These calculated values have been blurred a little, so none is exact

{"compound": "m-HfO2", "system": "Ba atom occupying a Hf lattice site adjacent to a S atom occupying an O lattice site", "method": "approximate HSE06", "remark": "the host may rearrange around Ba_Hf(0)", "association energy (Ba_{Hf}^0 + S_{O}^+2 → (Ba_{Hf}-S_{O})^+2, energy released on pairing) [eV]": 3.66}
{"compound": "wurtzite AlN", "system": "Zn atom occupying an Al lattice site adjacent to an Al monovacancy", "method": "approximate HSE06", "remark": "Zn_Al–v_Al(+1) can rearrange into a lower defect; Zn_Al–v_Al can rearrange into a lower defect; v_Al can rearrange into a lower defect", "association energy (Fermi energy at the valence band edge, energy released on pairing) [eV]": -0.37}
{"compound": "beta-Ga2O3", "space_group": "C2/m", "system": "C on O's site next to S on O's site", "method": "approximate HSE06", "remark": "C_O–S_O(+4) may not be converged; the host may rearrange around C_O–S_O(+4)", "association energy (C_{O}^+4 + S_{O}^0 → (C_{O}-S_{O})^+4, energy released on pairing) [eV]": -0.94}
{"compound": "low quartz (SiO2)", "system": "Al atom occupying a Si lattice site adjacent to a Ga atom occupying a Si lattice site", "method": "approximate HSE06", "association energy (Al_{Si}^-1 + Ga_{Si}^0 → (Al_{Si}-Ga_{Si})^-1, energy released on pairing) [eV]": 0.51}